# Approximate values from a learned model for materials that may not exist (not first-principles results)

With ML-r2SCAN+rVV10, we obtain for the (0001) surface plane of sodium hexafluoroindate (space group P-31c) (from the bulk band edges) an ionization potential of 8.62 eV. With ML-r²SCAN, we obtain for Ba7Pb2Be6Ti8O31 (space group Cmmm) a shear modulus of elasticity of 82 GPa.